Estimates, from a fitted model

Columns: ML-estimated modulus of compression [GPa]; ML-estimated Debye temperature Θ_D [K]
EuAgSb₂ is 48.0 200
Cd2O3 is 123 320
VHO₂ is 131 590
Be2FeF6 is 62 480
Sr₃Hf₃Ni₈Ag₆O₂₀ is 133 350
Al0.11Fe0.89O2H (Pmn21) is 143 610
Ca2Mg0.22Cd0.78Si2O7 is 100 480
Lu2FeGe2In4 is 83 230
K₂TiO₃ (potassium metatitanate) is 53 370
BaSi₄O₉ is 124 610
ScFe9Co3 is 151 440
CuNiAsF is 96 260
ZnSn₂Se₃ (Pnma) is 36.3 200
CdSn₀.₄Ge₀.₆P₂ (I-42d) is 73 310
TmNi₂Si₂ is 146 400
Sc₀.₄₂Zr₀.₅₈F₃.₅ is 65 450